crystal  symmetry  case  theory  remark  result
Y2TaTe5  Pnma  -  ML-r2SCAN+rVV10  -  plasma frequency 1.39 eV
Y<sub>6</sub>Ni<sub>2</sub>Cu  Immm, #71  -  ML-PBEsol  -  bulk modulus 61 GPa
(110) Ti<sub>2</sub>C<sub>2</sub>Rh surface  I4/mmm, #139  -  ML-r²SCAN  -  work function 4.25 eV
Y<sub>8</sub>P<sub>3</sub>NS<sub>3</sub>  R-3m, #166  -  ML-r²SCAN  -  shear modulus 59 GPa
LiTl(100)/RbF(100) junction, fit 2  -  -  ML-r2SCAN+rVV10  this method failed a lab check  work of separation 0.44 J/m²
Y2Pt3Si  Pc  -  ML-r²SCAN  -  bulk modulus 139 GPa
LaYO3/CaZr0.75Hf0.25O3 on PbHf0.5Ti0.5O3(001)  -  -  an ML model of a dielectric-dependent hybrid + SOC  this method failed a lab check  electron barrier from the first layer into the second -1.20 eV
Sn(100) on MgGa2O4(001) (spinel structure)  -  -  ML-r2SCAN+rVV10 with HSE06 band edges  -  electron barrier 1.48 eV
Ca<sub>2</sub>Zn<sub>12</sub>GaSnGe<sub>2</sub>  P4mm, #99  -  ML-r²SCAN  -  plasma frequency 4.88 eV
GaAs<sub>1−x</sub>Sb<sub>x</sub> (x = 0.125)/Ge<sub>1−x</sub>Sn<sub>x</sub> (x = 0.09375) on a (110) Ge substrate  -  -  ML-HSE06 + SOC  this method failed a lab check  electron barrier from the first layer into the second -0.14 eV
CoRu<sub>4</sub>Ga  P4/mmm, #123  -  ML-r²SCAN  -  predicted band gap 0.00 eV
Sr<sub>3</sub>Al<sub>2</sub>HfO<sub>8</sub>  P-3m1, #164  -  ML-r²SCAN  -  hole mass 4.1 m_e
In0.3125Al0.6875Sb/GaAs0.1875Sb0.8125 on GaSb(001)  -  -  ML-HSE06 + SOC  this method failed a lab check  hole barrier from the first layer into the second -0.16 eV
Zr10Ge7  P3121  -  ML-r²SCAN  -  bulk modulus 129 GPa
Hg<sub>0.625</sub>Mg<sub>0.375</sub>S<sub>0.8125</sub>Se<sub>0.1875</sub>/Al<sub>x</sub>Ga<sub>1−x</sub>As (x = 0.5) on a (001) InP substrate  -  -  ML-HSE06 + SOC  this method failed a lab check  electron barrier from the first layer into the second 1.03 eV
Cs3IrF6  C2/m  interstitial Cs, in the growth that favours it most  ML-r2SCAN with HSE06 band edges  further charges may be stable  formation energy with Fermi level in mid gap 2.96 eV